A fitted model's guesses.

crystal  symmetry  case  method  remark  result
ordered Sn$_{0.5}$Ge$_{0.5}$S(011) surface  Pmm2  -  an ML model of the study of adsorption in HSE06+D4 (starting from r2SCAN's structures)  -  energy of adsorption of CO from the D4-corrected HSE06 hybrid functional -0.22 eV
I4mm Pb$_{2}$ZrTiO$_{6}$(110) [perovskite (100)] covered by C2/m Sr$_{2}$Ru$_{3}$O$_{10}$(110)  -  -  ML-r2SCAN+rVV10 with HSE06 band edges  this method failed a lab check  φ$_{Bn}$ 2.50 eV
Mo2CoGa7  P-6m2  -  ML-r2SCAN  -  bulk modulus B$_{0}$ 132 GPa
Ti$_{8}$Si$_{2}$Sb  P4/mmm  -  ML-r2SCAN  -  resistivity ρ at 300 K 85 uOhm cm
Ni$_{2}$Pd$_{3}$(110) surface  P4/nmm  -  ML-r2SCAN+rVV10  -  workfunction 4.94 eV
β-In$_{0.5}$Ga$_{1.5}$O$_{3}$/β-Al$_{1.25}$Ga$_{0.75}$O$_{3}$ heterostructure on β-Al$_{1.25}$Ga$_{0.75}$O$_{3}$($\bar{2}$01)  -  -  an ML model of a dielectric-dependent hybrid + SOC  this method failed a lab check  VBM of the first layer relative to the second layer 0.68 eV
BaRuF$_{6}$  R$\bar{3}$  -  ML-HSE06  -  clamped-ion dielectric permittivity ε(∞) 2.57
Rb2RhO4  I41/amd  -  ML-r2SCAN+U  -  bulk modulus B$_{0}$ 28.9 GPa
Bi$_{10}$Mo$_{3}$O$_{24}$  C2  interstitial H atom  ML-DD-RSH-CAM  further charges may be stable  ε(1−/0) − E$_{v}$ 3.94 eV
Hf$_{4}$AlAu$_{2}$N  P2$_{1}$/c  -  ML-r2SCAN  -  bulk modulus B$_{0}$ 160 GPa
crystalline TiZrN2 on amorphous Al2O3  -  -  ML-r2SCAN  a learned potential made the glass  unrelaxed W$_{sep}$ 1.57 J/m²
KNbO$_{3}$/KTa$_{0.75}$Sb$_{0.25}$O$_{3}$ heterostructure on PrScO$_{3}$(001)  -  -  an ML model of a dielectric-dependent hybrid + SOC  this method failed a lab check  CBM of the second layer relative to the first layer 0.78 eV
bilayer ZnNbS3  -  -  ML-r2SCAN+rVV10  this method failed a lab check  work of adhesion 0.347 J/m²
graphite/monolayer α-In$_{2}$Se$_{3}$ (tetrahedral In down) contact  -  -  ML-r2SCAN+rVV10 with HSE06 band edges  this method failed a lab check  φ$_{Bn}$ 0.54 eV
ordered ZnTe$_{0.75}$Se$_{0.25}$  P$\bar{4}$3m  N atom occupying a Te lattice site  an ML model of the study of a defect (r2SCAN+rVV10, against HSE06's band edges, with one trapped carrier's self-interaction removed)  further charges may be stable  E$_{form}$ (mid-gap Fermi level, growth conditions favoring the defect) 1.50 eV
amorphous P15K85  -  -  ML-r2SCAN+rVV10  a learned potential made the glass  E-modulus 15.2 GPa
K$_{2}$SbCl$_{3}$F$_{2}$  P$\bar{1}$  -  ML-r2SCAN+rVV10  -  electron effective mass 1.42 m0
CaMn$_{2}$O$_{4}$  Fddd  -  ML-r2SCAN  -  modulus of rigidity 48.3 GPa
Pd  P6$_{3}$/mmc  Si at infinite dilution  ML-r2SCAN  -  solution energy relative to the elemental solute -1.85 eV
amorphous Pb54S36Hf10 oxide  -  -  ML-r2SCAN+rVV10  a learned potential made the glass  density 6.52 g/cm^3
two-layer TiTeSe$_{4}$ slab  -  -  ML-r2SCAN+rVV10  this method failed a lab check  work of adhesion 0.293 J/m²
Nd5Hf3N8  R-3m  (10-17) surface  ML-r2SCAN  -  workfunction 1.76 eV
Nb(110)/monolayer ZrSe$_{2}$ contact  -  -  ML-r2SCAN+rVV10 with HSE06 band edges  this method failed a lab check  φ$_{Bn}$ 0.35 eV
RhB$_{2}$  Cmce  -  ML-r2SCAN  without LO-TO splitting  highest-frequency Γ mode without LO–TO splitting 828 cm⁻¹
P6$_{3}$/mmc Zr(0001) on top of Pnna GeAsSe(001)  -  -  ML-r2SCAN+rVV10  this method failed a lab check  interfacial work of separation 2.68 J/m²
Sr$_{2}$TiSb$_{2}$WO$_{12}$  P3  -  ML-HSE06  without LO-TO splitting  highest-frequency Γ mode without LO–TO splitting 784 cm⁻¹
monolayer WSSe (Se side down) on PtTe2  -  -  ML-r2SCAN+rVV10 with HSE06 band edges  this method failed a lab check  φ$_{Bn}$ 1.04 eV
CdHfTa2O8  P2  Hf vacancy  ML-HSE06  further charges may be stable  ε(0/1+) − E$_{v}$ 1.19 eV
Sr$_{2}$SiO$_{2}$S$_{2}$  P$\bar{1}$  -  ML-r2SCAN  -  hole effective mass m$_{p}$* 1.79 m0
Rb$_{4}$Zn$_{3}$F$_{10}$  I4/mmm  -  ML-HSE06  -  estimated band-gap energy 6.58 eV
Ca$_{10}$Y$_{2}$Ga$_{3}$Si$_{4}$  Amm2  -  ML-r2SCAN  -  estimated band-gap energy 0.00 eV
GeSe$_{3}$S  Ama2  N atom occupying a Se lattice site, in the growth regime where the defect forms most readily  ML-r2SCAN+rVV10 with HSE06 band edges  further charges may be stable  E$_{form}$ (E$_{F}$ at midgap) 2.82 eV